{"formula": "triclinic TiPO3Cl3", "sg": "P-1", "xc": "ML-HSE", "predicted band gap [eV]": 3.9}
{"formula": "orthorhombic Ac2GdC4", "sg": "Pcca", "xc": "ML-HSE", "predicted band gap [eV]": 0.0}
{"formula": "tetragonal molybdenum(VI) tetrachloride oxide", "sg": "I-4m2", "xc": "ML-G0W0 with spin-orbit coupling", "predicted band gap [eV]": 3.5}
{"formula": "rhombohedral LaCo5Sb4Te14", "sg": "R3m", "xc": "ML-HSE", "predicted band gap [eV]": 0.3}
{"formula": "monoclinic Rb3NpSe4", "sg": "P2/c", "xc": "ML-HSE", "predicted band gap [eV]": 1.0}
{"formula": "rhombohedral Ca2Y2SnTe6Pb3O5", "sg": "R3", "xc": "ML-G0W0 with spin-orbit coupling", "predicted band gap [eV]": 1.0}
{"formula": "orthorhombic Ag3Bi", "sg": "Pmmn", "xc": "ML-HSE", "predicted band gap [eV]": 0.0}
{"formula": "monoclinic Cs4NaHf3H2F19", "sg": "P2_1/m", "xc": "ML-HSE", "predicted band gap [eV]": 9.0}
{"formula": "SrBr2HfF8", "sg": "Pmmm", "xc": "ML-HSE", "predicted band gap [eV]": 3.6}
{"formula": "cubic Ca3YF9", "sg": "Pm-3m", "xc": "ML-HSE", "predicted band gap [eV]": 8.8}
{"formula": "monoclinic Sr8GaNi7Ge3", "sg": "Pm", "xc": "ML-HSE", "predicted band gap [eV]": 0.0}
{"formula": "trigonal BaCaMnNi2Bi2", "sg": "P3m1", "xc": "ML-HSE", "predicted band gap [eV]": 0.0}
{"formula": "triclinic C16H36N4LaO4P2S4", "sg": "P-1", "xc": "ML-HSE", "predicted band gap [eV]": 4.1}
{"formula": "Ba2Cd2As2S", "sg": "R-3m", "xc": "ML-G0W0 with spin-orbit coupling", "predicted band gap [eV]": 1.4}
{"formula": "triclinic Si31P2Se32S31", "sg": "P1", "xc": "ML-GW (G0W0 from r2SCAN)", "predicted band gap [eV]": 2.6}
{"formula": "cubic Sr2PtHfO6", "sg": "Fm-3m", "xc": "ML-HSE", "predicted band gap [eV]": 3.7}
{"formula": "monoclinic PuO2(TeO4)", "sg": "C2/m", "xc": "ML-HSE", "predicted band gap [eV]": 3.0}
{"formula": "cubic TiMnRhSn", "sg": "F-43m", "xc": "ML-HSE", "predicted band gap [eV]": 0.0}
{"formula": "monoclinic Be8MgCd3As4Te6", "sg": "Pm", "xc": "ML-GW (G0W0 from HSE06)", "predicted band gap [eV]": 2.6}
{"formula": "monoclinic TlCs2CrF8", "sg": "P2/m", "xc": "ML-HSE", "predicted band gap [eV]": 3.8}
{"formula": "orthorhombic NaDyZnSe3", "sg": "Cmcm", "xc": "ML-HSE", "remark": "4f levels left out", "predicted band gap [eV]": 2.9}
{"formula": "tetragonal Ca5Zn3O", "sg": "P4/mmm", "xc": "ML-HSE", "predicted band gap [eV]": 0.0}
{"formula": "BeZn3Te4", "sg": "R-3m", "xc": "ML-DD-r2SCANH with spin-orbit coupling", "predicted band gap [eV]": 1.5}
{"formula": "monoclinic C22H14Cl2F4N6O2Zn", "sg": "C2", "xc": "ML-HSE", "predicted band gap [eV]": 3.9}
{"formula": "monoclinic Cs2Ta3Br9", "sg": "C2/m", "xc": "ML-DD-r2SCANH with spin-orbit coupling", "predicted band gap [eV]": 2.3}
{"formula": "Tb3GaSi3", "sg": "Imm2", "xc": "ML-HSE", "remark": "4f levels left out", "predicted band gap [eV]": 0.0}
{"formula": "monoclinic LiPbZrBiO6", "sg": "P2_1", "xc": "ML-HSE", "predicted band gap [eV]": 3.1}
{"formula": "monoclinic Li2RuBr3Cl3", "sg": "P2_1/c", "xc": "ML-GW (G0W0 from r2SCAN)", "predicted band gap [eV]": 1.6}
{"formula": "triclinic Rb2Y2MnCr2Cl4F12", "sg": "P-1", "xc": "ML-HSE", "predicted band gap [eV]": 3.7}
{"formula": "Ba3IrO6", "sg": "R-3c", "xc": "ML-HSE", "predicted band gap [eV]": 2.2}
{"formula": "triclinic MgV2(CrO4)2F2", "sg": "P1", "xc": "ML-HSE", "predicted band gap [eV]": 3.3}
{"formula": "triclinic Rb3TlAg12F16", "sg": "P1", "xc": "ML-HSE", "predicted band gap [eV]": 2.3}